A fitted model's guesses (not first-principles results)

[ML-r2SCAN meta-GGA] scandium titanium carbide Sc2Ti2C3 (P1, no. 1): second-order elastic constant C44 = 104.5 GPa
[ML-r2SCAN meta-GGA] Mg2SbSn (P4/mmm): wavelength at the reflectance minimum = 535 nm